Predictions of a model fitted to DFT for real and hypothetical materials (not first-principles results):

1. Bi2TeS2 (space group Pnma): ML-r2SCAN+D4 bulk modulus 25 GPa